Throughout this document, values are a machine-learned model's estimates of what the named functional would produce, not calculations or measurements. Some random noise has been added.

For reference, the surrogate r²SCAN best-site segregation energy for substitutional zinc on the Si site at the interface between Mo3Ge and Si (111) (remark: an idealized interface) is -2.1 eV.
Surrogate r²SCAN puts the interfacial dopant segregation energy for aluminum occupying one Si site at an interface site in the NiGe/SiGe (110) stack (remark: an idealized interface) at -1.25 eV.
The predicted dopant segregation energy (best interface site relative to the semiconductor interior, negative if the interface is preferred) for the germanium-on-Si substitution at the junction of Zn and Si (100) (remark: an idealized interface), using surrogate r²SCAN, is -0.14 eV.
Checked the surrogate r²SCAN segregation energy for phosphorus substituting for Si at the interface between NbC (rock salt) and SiGe (110) (remark: an idealized interface) and got -2.12 eV.
The interface segregation energy for interstitial nickel at the interface between LaSi2 (ThSi2 type) and SiGe (100) (remark: an idealized interface), according to surrogate r²SCAN, is about -1.7 eV.
Entry for a substitutional gallium atom at the boundary between Ge (111) and a film of Mo3Si (A15) (remark: an idealized interface): surrogate r²SCAN interface segregation energy (lowest-energy interface site minus semiconductor bulk site) = -0.3 eV.
